Estimated by a model fitted to DFT

Cu(100)/LaZn5(10-10) / surrogate r2SCAN+rVV10 / ideal work of separation (W_sep): 2.76 J/m^2
Cu(100)/Hf3Ge2(100) / surrogate r2SCAN+rVV10 / ideal work of separation (W_sep): 3.25 J/m^2